Estimates for ideal, clean interfaces

| Formula | Method | Remark | Work of separation [J/m²] |
|---|---|---|---|
| P4/mmm MnIr(110) on P6/mmm YbSi2(10-11) | surrogate r²SCAN+rVV10 | - | 3.79 |
| Fm-3m LaH2(111) deposited on Pnma YF3(101) | surrogate r²SCAN+rVV10 | this method failed a lab check: work of separation | 0.86 |
| P4/nmm PbBrF(001) on P63/mmc InGaO3(11-20) | surrogate r²SCAN+rVV10 | - | 0.47 |
| Fm-3m ScAs(100) deposited on Pm-3n W(100) | surrogate r²SCAN+rVV10 | - | 2.87 |
| P6222 NbGe2(0001) deposited on I4/mmm TiAl3(101) | surrogate r²SCAN+rVV10 | - | 3.28 |
| Fm-3m Cu(111) deposited on Pnnm PtGe2(110) | surrogate r²SCAN+rVV10 | - | 2.12 |
| Pm-3m KHgF3(110) deposited on P-4m2 InGaP2(112) [zincblende (110)] | surrogate r²SCAN+rVV10 | - | 1.63 |
| Im-3m W(111) deposited on P63/mmc Tm(10-10) | surrogate r²SCAN+rVV10 | - | 3.79 |
| P42/mnm IrO2(100) deposited on I41md NbP(101) | surrogate r²SCAN+rVV10 | - | 3.67 |
| P-3m1 Co2AlSi2(01-11) on I-4 ZnIn2Se4(100) | surrogate r²SCAN+rVV10 | this method failed a lab check: work of separation | 0.88 |
| P4/mbm Hf3Si2(100) on Pnnm Ti2Se(100) | surrogate r²SCAN+rVV10 | - | 3.11 |
| Fm-3m LaSe(100) deposited on Pm-3m MgAg(110) | surrogate r²SCAN+rVV10 | - | 1.06 |